The ML-estimated refraction index of K2Ni(SeS3)2 is close to 2.4.

The ML-estimated refraction index of Ba3SnO4F2 is close to 1.9.